compound & symmetry & functional & electron effective mass [m_0] \\
\hline
triclinic AcK₃Pu₂S₆ & P-1 & ML-r²SCAN+rVV10 & 20.0 \\
monoclinic O₁₀S₃Sr & P2₁/c & ML-DFT-r2SCAN & 0.71 \\
triclinic I₄O₁₂Ti & P-1 & ML-DFT-r2SCAN & 1.44 \\
Li2CuSb & F-43m & ML-r²SCAN+rVV10 & 0.46 \\
monoclinic CsEr₂Mg₂RbSe₃Te₃ & Cc & ML-r²SCAN+rVV10 & 0.67 \\
BiAl3Te6 & C2 & ML-r²SCAN+rVV10 & 0.47 \\
orthorhombic GeO₄Ti & Pmm2 & ML-r²SCAN+U & 1.18 \\
orthorhombic InLiO₃Zn & Cmc2₁ & ML-DFT-r2SCAN & 0.30 \\
orthorhombic AlAsO₄Sn & Pnma & ML-r²SCAN+rVV10 & 0.69 \\
Sr2CaMoS6 & P-1 & ML-DFT-r2SCAN & 0.84 \\
monoclinic Hf₃O₇ & P2₁/m & ML-DFT-r2SCAN & 1.63 \\
cubic C₁₀H₁₈N₂ & I-43m & ML-r²SCAN+rVV10 & 2.43 \\
Sr2OSe & Cmc21 & ML-r²SCAN+rVV10 & 0.37 \\
monoclinic C₈H₈V₄O₂S & Cc & ML-r²SCAN+rVV10 & 9.1 \\
orthorhombic BeN₂Si & Pmc2₁ & ML-DFT-r2SCAN & 0.49 \\
orthorhombic Cs₂F₄OTe & Ama2 & ML-DFT-r2SCAN & 2.29 \\
tetragonal Cl₄F₂LiSrY & I4mm & ML-r²SCAN, without spin-orbit coupling, over all directions & 1.27 \\
rhombohedral Br₆Na₂RbTl & R3 & ML-r²SCAN+rVV10 & 1.18 \\
rhombohedral Cl₆PaV & R-3 & ML-r²SCAN+rVV10 & 8.4 \\
monoclinic Ge₂O₂₂PbTi₆Zn₄ & P2₁ & ML-DFT-r2SCAN & 1.32 \\
Li3Tl2Cl5 & C2/m & ML-r²SCAN+rVV10 & 0.65 \\
Rb9Li3TlBBr16 & Cm & ML-r²SCAN+rVV10 & 2.64 \\
triclinic Cs₂HgS₄Sn & P-1 & ML-r²SCAN+rVV10 & 0.43 \\
cubic O₇Sr₂Ta₂ & Fd-3m & ML-DFT-r2SCAN & 0.67 \\
monoclinic AgBi₂LiS₄ & P2/m & ML-DFT-r2SCAN & 0.266 \\
orthorhombic Ba₂Sb₂Sr & Ibam & ML-r²SCAN+rVV10 & 0.46 \\
triclinic Ba₂O₅W & P1 & ML-DFT-r2SCAN & 3.2 \\
orthorhombic As₄Ca₃ & Fdd2 & ML-r²SCAN+rVV10 & 0.43 \\
rhombohedral Ga₂Lu₄O₉ & R3m & ML-r²SCAN, without spin-orbit coupling, over all directions & 0.43 \\
triclinic Ca₆Ge₃H₂O₁₃ & P-1 & ML-DFT-r2SCAN & 0.49 \\
tetragonal AgIn₂Na₁₀PSe₁₁ & P-42m & ML-DFT-r2SCAN & 0.37 \\
orthorhombic IrO₆RbTe & Imma & ML-DFT-r2SCAN & 1.49 \\